Calculated results with some random noise added

wurtzite GaN, Mg on Ga's site next to Sc on Ga's site by approximate HSE06 => binding energy (positive if they attract) (Fermi level at the valence band's top) -0.04 eV
bulk 2H-WSe2, B interstitial carrying total charge +1 by approximate r2SCAN => diffusion barrier (within the (0 0 1) plane) 0.82 eV
TiO2 in P42/mnm, -5 state of vacancy-assisted In on Ti sites (with V_Ti), rutile by approximate r2SCAN (remark: The guest and the vacancy have formal charges of one sign, so they may repel, and be kept together only by the definition) => energy barrier for diffusion (excluding formation) (in all three dimensions) 1.19 eV
silicon, Te on Si's site next to interstitial Si by approximate HSE06 (remark: the host may rearrange around Te_Si–Si_i(0)) => complex binding energy, Te_Si(0) + Si_i(0) → Te_Si–Si_i(0) 2.04 eV